# ML estimates for materials that may not exist (not first-principles results)

ML-DFT (r2SCAN) run on LaCo2Cu (013) [Pnma, No. 62] finished: γ_surf = 1.27 J m-2
ML-r2SCAN+rVV10 run on ScPtIn (10-10) [P-62m, No. 189] finished: γ_surf = 1.66 J m-2
ML-DFT (r2SCAN) run on Zr2AlCo3CuRe [Pm], (110) surface finished: γ_surf = 2.28 J m-2
ML-DFT (r2SCAN) run on Mg2Rh6C (100) [Amm2, No. 38] finished: γ_surf = 1.88 J m-2
ML-DFT (r2SCAN) run on WMoSe2S2 (10-10) [P-6m2, No. 187] finished: γ_surf = 1.40 J m-2
ML-DFT (r2SCAN) run on Ra2ZrSnO6 [Fm-3m], (211) surface finished: γ_surf = 1.42 J m-2
ML-DFT (r2SCAN) run on Ba2GdReO6 (110) [Fm-3m, No. 225] finished: γ_surf = 1.18 J m-2
ML-DFT (r2SCAN) run on NiHfSi2O7 [C2], (20-1) surface finished: γ_surf = 1.34 J m-2
ML-r2SCAN+rVV10 run on Ba6PtBi2 (121) [Immm, No. 71] finished: γ_surf = 0.45 J m-2
ML-DFT (r2SCAN) run on Sc3InSe6 (101) [P2, No. 3] finished: γ_surf = 0.43 J m-2
ML-DFT (r2SCAN) run on ordered Cd0.5Zn0.5S (01-11) [P3m1, No. 156] finished: γ_surf = 0.52 J m-2
ML-DFT (r2SCAN) run on Ga14ReB7C (001) [Pm, No. 6] finished: γ_surf = 0.96 J m-2
ML-DFT (r2SCAN) run on Tl3AsTeS3 (010) [Pnma, No. 62] finished: γ_surf = 0.14 J m-2
ML-r2SCAN+rVV10 run on Ga4TiBi2S [I-42m], (301) surface finished: γ_surf = 0.60 J m-2
ML-DFT (r2SCAN) run on Pd2PtS (010) [Cmcm, No. 63] finished: γ_surf = 0.86 J m-2
ML-DFT (r2SCAN) run on MnCuGaAl (112) [Pmmm, No. 47] finished: γ_surf = 1.19 J m-2
ML-r2SCAN+U run on CoFeRhO4 (111) [P4122, No. 91] finished: γ_surf = 1.64 J m-2
ML-r2SCAN+rVV10 run on SnTeS4 [C2/m], (20-1) surface finished: γ_surf = 0.20 J m-2
ML-DFT (r2SCAN) run on Tm3Ba4Si4 [Immm], (114) surface finished: γ_surf = 0.67 J m-2
ML-r2SCAN+rVV10 run on Zn2SiSb2P2 [P-42m], (101) surface finished: γ_surf = 0.74 J m-2
ML-DFT (r2SCAN) run on Cu5ScO4 [P-3m1], (0001) surface finished: γ_surf = 0.59 J m-2
ML-DFT (r2SCAN) run on Th2Tl3Sn3 (111) [Pmmm, No. 47] finished: γ_surf = 0.71 J m-2
ML-DFT (r2SCAN) run on La8Sc8SbAsSe12Te8I2 [P1], (01-1) surface finished: γ_surf = 0.50 J m-2
ML-DFT (r2SCAN) run on BaCu2Te2 (001) [I4/mmm, No. 139] finished: γ_surf = 0.46 J m-2